In place of calculations or measurements, all entries below give a machine-learned model's estimate of what the named method would yield. Some random noise has been added.

Property: binding energy Eb (positive = bound) for neutral defects; system: a pair made of a Cu vacancy and an interstitial F atom in cuprite (Cu2O); estimated HSE06 value: 1.0 eV.
The estimated r2SCAN value of the interface segregation energy (lowest-energy interface site minus semiconductor bulk site) for substitutional Si on the Ge site at the interface that germanium(100) forms with a-PrYO₃ (remark: an idealized interface; a learned potential made the glass) is -1.6 eV.
As for the first-neighbour pair formed by an extra Co atom on the monolayer and the Al-on-W substitution in 1L-WSe₂, the defect-pair binding energy (all species neutral, positive for attraction) with estimated HSE06 comes out at about 3.00 eV.
Estimated HSE06 | a nearest-neighbor Ta_{Ca}–V_{Ca} pair in cubic calcium fluoride | binding energy of the complex for neutral pair from neutral constituents (positive means attraction) | 7.7 eV
Checked the estimated HSE06 binding energy (positive if they attract) (between neutral defects) for the rhenium–tantalum complex (Re_{Sr}–Taᵢ) in tetragonal strontium titanate and got about 5.9 eV.
We report the estimated HSE06 Eb (isolated defects minus complex) for neutral pair from neutral constituents for sulfur replacing oxygen adjacent to carbon replacing oxygen in cuprite (Cu₂O) as -0.2 eV.
Note on O on Ge's site next to Sr on Ge's site in diamond-cubic Ge (Fd-3m): binding energy (positive if they attract) (between neutral defects) with estimated HSE06 is 3.4 eV.
The entry for a single Al2S2V defect in Si records the estimated HSE06 full dissociation energy (cost of separating the cluster into a vacancy and individual dopants, all neutral) as about 7.26 eV.
Estimated r2SCAN | a single In atom replacing Ge at the calcium monosilicide/germanium(110) interface (remark: an idealized interface) | segregation energy (minimum dopant energy over interface sites minus its energy within the semiconductor) | -0.16 eV
The binding energy for neutral pair from neutral constituents (energy cost of separating the pair) that estimated HSE06 assigns to Mn on Si's site next to interstitial Sc in diamond cubic Si (Fd-3m) is about 2.21 eV.
At the estimated r2SCAN level, the segregation energy per dopant atom for the N_Si substitutional defect in the interfacial region of a-Ta₀.₈Zr₀.₂O₂.₄/SiGe₃(001) (remark: an idealized interface; a learned potential made the glass) is -1.3 eV.
For the binding energy Eb (energy cost of separating the pair) for neutral defects of Se on N's site next to interstitial Cu in h-BN (P63/mmc), estimated HSE06 yields about 0.6 eV.
Estimated r2SCAN segregation energy for the Ga_Si substitutional defect at the buried interface of a-Ga₂O₃-covered Si₃Ge(001) (remark: an idealized interface; a learned potential made the glass): 0.0 eV.
